Rough figures, taken from calculations and perturbed at random.

The approximate hybrid DFT (HSE06) value of the pairing energy for neutral pair from neutral constituents (> 0 is attractive) for B on Ge's site next to Bi on Ge's site in diamond-cubic Ge (Fd-3m) is about 1.21 eV.
Entry for the S-doped a-Ti0.50(Si,Ge)0.50/Si0.5Ge0.5 contact (sample 21, dopant on Ge site 1 of the film, next to 3 Ti, 1 Ge and 3 Si): approximate r2SCAN (VASP, relaxed) electron SBH shift = about 0.0 eV.
Applied to Pt/AlGaN2 (000-1) (remark: this method failed its lab check), approximate r2SCAN with HSE06 band edges gives the electron Schottky barrier as 1.98 eV.
This section concerns O on N's site next to interstitial O in beta-Si3N4 (P63/m), whose metastable transition level ε(2-/3-) measured from the VBM in approximate DFT (r2SCAN) is about 4.30 eV.
Using approximate hybrid DFT (HSE06), we find that the metastable donor ionization energy (+/0) for Al substituting for Mg adjacent to Ga substituting for Mg in rock-salt magnesia is 2.01 eV.
The predicted activation energy of the diffusion coefficient for Ni-vacancy-assisted migration of Ni-site Ru in fcc nickel, using approximate DFT (r2SCAN), is 2.9 eV.
According to approximate DFT (r2SCAN), the energy of segregation to the interface from within Si0.5Ge0.5 for an interstitial oxygen impurity at the film-substrate interface of Si0.5Ge0.5 on Ge(001) (1.55×10¹⁴ per cm²) (remark: the alloy is an ordered stand-in) equals about 0.0 eV.
Note on an oxygen–silicon divacancy in zirconium orthosilicate (I4_1/amd, No. 141) (remark: v_O–v_Si can rearrange into a lower defect; v_Si(0) can rearrange into a lower defect; the host may rearrange around v_Si(0); v_Si can rearrange into a lower defect): pairing energy for neutral pair from neutral constituents (> 0 is attractive) with approximate hybrid DFT (HSE06) is 6.2 eV.
Estimated pairing energy for V_Si^{-} + O_i^{0} → (V_Si–O_i)^{-} (> 0 is attractive) for a Si-site vacancy adjacent to an interstitial O atom in zinc-blende Si0.5Ge0.5 (an ordered alloy) (remark: v_Si–O_i(-1) can rearrange into a lower defect) (approximate DFT (r2SCAN)): 0.98 eV.
Q: What is the approximate DFT (r2SCAN) pairing energy for Ga_Si^{0} + N_O^{+} → (Ga_Si–N_O)^{+} (> 0 is attractive) for Ga substituting for Si adjacent to N substituting for O in quartz (silicon dioxide) (P3_221, No. 154)? A: 1.95 eV.
For 1L-WTeS/1L-MoSeTe, the approximate r2SCAN+rVV10 with HSE06 band edges conduction band step from MoSeTe to WTeS is -0.6 eV.
